Estimated by a model fitted to DFT

orthorhombic CdP2(100)/monoclinic Lu2WO6(100) interface by surrogate r2SCAN+rVV10 → work of separation 0.88 J/m²
orthorhombic Ni2Si(001)/hexagonal MnSb(10-10) interface by surrogate r2SCAN+rVV10 → work of separation 2.3 J/m²
cubic ScSe(100)/bcc Cs(100) interface by surrogate r2SCAN+rVV10 → work of separation 0.38 J/m²
Pmn21 WTe2(001) on P63/mmc MnTe(0001) by surrogate r2SCAN+rVV10 (remark: this method failed a lab check: work of separation) → work of separation 0.25 J/m²
tetragonal Ti2N(110)/monoclinic LaNbO4(010) interface by surrogate r2SCAN+rVV10 (remark: this method failed a lab check: work of separation) → work of separation 1.88 J/m²
P6/mmm TiB2(0001) on P42/n Zr3Si(110) by surrogate r2SCAN+rVV10 → work of separation 7.15 J/m²
cubic NbRuSb(110)/cubic PbS(100) interface by surrogate r2SCAN+rVV10 → work of separation 1.55 J/m²
cubic ZnS(110)/cubic Na2S(110) interface by surrogate r2SCAN+rVV10 → work of separation 0.62 J/m²